# Predictions of a model fitted to DFT for materials that may not exist

La3CoSiS7 (P63), Cd on Si's site, in the growth that favours it most by ML-r2SCAN with HSE06 band edges (remark: further charges may be stable) → formation energy (E_F = E_g/2) 1.1 eV
ML BiOI on a RuAl (110) electrode by ML-r2SCAN+rVV10 with HSE06 band edges (remark: this method failed a lab check) → n-type SBH -0.5 eV